non-crystalline LaPON (21.2 at.% La, 18.1 at.% P, 27.9 at.% O and 32.8 at.% N) / ML-r²SCAN with HSE06's shift (remark: a learned potential made the glass; this method failed a lab check) / estimated Tauc bandgap E_g 3.82 eV